Estimated by a model fitted to DFT

When Ce(111) on O-ended PtCoO2(01−11) (delafossite structure) is calculated with ML-predicted r2SCAN+rVV10 (remark: this method has passed no lab check, and failed one on pairs that react), the work of separation is 4.1 J/m².
When a ScPt(110)/NiSi2(111) junction is calculated with ML-predicted r2SCAN+rVV10, the work of separation is 2.85 J/m².
We ran ML-predicted r2SCAN+rVV10 on Pm-3m SrTiO3(110) on Cmme Pb2OClF(010) and found that its work of separation is 0.67 J/m².
When Fm-3m NaI(110) on Pnma SnS(100) is calculated with ML-predicted r2SCAN+rVV10, the work of separation is 0.26 J/m².
When a K(110)/Ca-terminated CaSnO3(010) (orthorhombic perovskite type) stack is calculated with ML-predicted r2SCAN+rVV10 (remark: this method failed a lab check: a work of adhesion's change between two substrates), the work of separation is 0.5 J/m².
When a PdTe2(0001)/Sr4As2O(001) junction is calculated with ML-predicted r2SCAN+rVV10 (remark: this method failed a lab check: work of separation), the work of separation is 0.79 J/m².
When I-4 Ni3P(110) on R-3m Bi2Se3(0001) is calculated with ML-predicted r2SCAN+rVV10 (remark: this method failed a lab check: work of separation), the work of separation is 0.86 J/m².
When a SrMg2N2(0001)/SrSe(100) junction is calculated with ML-predicted r2SCAN+rVV10, the work of separation is 0.59 J/m².